Estimates, from a fitted model

# ML-estimated high-frequency dielectric constant; ML-estimated Young modulus [GPa]; ML-estimated average atomic volume [Å³]; ML-estimated formation enthalpy per atom [eV atom⁻¹]
Al0.12Ga0.38In0.45Sr0.05P (F-43m) | 9 99 22.9 -0.49
SnCd$_3$Cr$_6$Sm$_2$S$_{17}$ | 7.8 84 19.89 -1.09
Na$_2$SiSnO$_5$ | 2.7 106 12.74 -2.44
Ge$_2$B$_2$Te$_4$Se | 13 43.6 24.4 -0.11
Cd$_{0.2}$Ca$_{0.8}$Cu$_3$Ti$_4$O$_{12}$ | 6.5 262 10.06 -2.55
Sc2Te4Cu0.42Fe0.58 | 12 61 27.0 -1.03
Rb$_4$CeP$_{12}$ (Im$\bar{3}$) | 6.6 32.1 27.4 -0.60
manganese(VI) oxide (MnO$_3$) | 6.1 42.6 13.31 -1.03
Ce$_2$I$_3$N | 4.6 38.1 33.1 -1.86
AlIn$_2$F$_9$ | 2.0 68 13.19 -3.17
Ba2Te4Sb2Se | 16 45.2 34.9 -1.00
BaYAlO4 | 3.5 153 14.45 -3.59
CsTeI$_5$ | 5.9 13.0 45.4 -0.60
CdS4Se3W3 | 10 79 20.5 -0.66
SnMgP$_2$ | 7.9 74 24.7 -0.42
Tl$_2$BaF$_4$ | 3.2 29.2 20.8 -2.73
RbGaSe2 | 4.5 29.5 30.2 -1.12
Sm2MgO4 | 4.1 195 13.09 -3.57
Mn7PO12 (Cm) | 4.8 125 10.77 -2.16
Cd$_{0.4}$Ca$_{0.6}$O | 4.0 160 13.44 -2.50
RbNdBr4 | 3.1 19.3 35.5 -2.18
GaPbIO2 | 4.8 51 21.6 -1.46
Ga$_4$Lu$_2$CaO$_{10}$ | 3.5 170 11.96 -2.91
AlIO (R$\bar{3}$m) | 3.8 55 22.0 -2.21